Surrogate-model predictions for possibly hypothetical materials.

Compound; Space group; Method; DOS at EF [per eV per atom]
orthorhombic Y3Au4In4 intermetallic; Immm, No. 71; ML-r2SCAN; 0.430
monoclinic Ni6Zn5Al intermetallic; C2/m, No. 12; ML-r2SCAN; 0.290
trigonal nickel zirconium telluride (NiZr2Te4); P-3m1, No. 164; ML-r²SCAN+rVV10; 0.306
hexagonal Ti4C2BiAs; P-6m2, No. 187; ML-r2SCAN; 0.562
orthorhombic hafnium palladium arsenide (Hf3PdAs7); Pnma, No. 62; ML-r2SCAN; 0.230
hexagonal BaCo3In2 intermetallic; P6/mmm, No. 191; ML-r2SCAN; 0.487
La2Y6Mg9Al2Cu20; Pmmm; ML-r2SCAN; 0.556
LaMg2Pd4Ga; R-3m; ML-r2SCAN; 0.469
Ca2La4Al10Ga5Pt9; R3m; ML-r2SCAN; 0.438
orthorhombic lanthanum aluminum germanide (LaAlGe2); Immm, No. 71; ML-r2SCAN; 0.291
tetragonal ordered W0.25Mo0.75Pt3; P4/mmm, No. 123; ML-r2SCAN; 0.83
triclinic strontium palladium indium arsenide (Sr2Pd3In2As); P-1, No. 2; ML-r2SCAN; 0.374